ML-r²SCAN predicts that monoclinic RbKSiTeS2 in C2/m has an ε_elec from r2SCAN of 3.67.
ML-HSE gives CsNaCaI3Br in Cmc21 a predicted band gap of 4.84 eV.